# Estimates from a network trained on simulations for possibly hypothetical materials (not first-principles results)

Within ML-r2SCAN+rVV10, HfSc2CdDy6S14 (space group Pm) is found to have a Young's modulus of 105 GPa.
Pt8Mo4In3Eu2 (space group I4mm) was studied in ML-DFT (r2SCAN), where its width of hyperbolic range equals 0.000 eV.
Within ML-DFT (r2SCAN), MoLuGe (space group P4/nmm) is found to have an interband ε2 (3 eV) of 16.9.
Within ML-r2SCAN+rVV10 shifted to the HSE06 gap, RbLiHfBr6 (space group P-31c) is found to have a direct absorption at 589 nm of 0.0 per μm.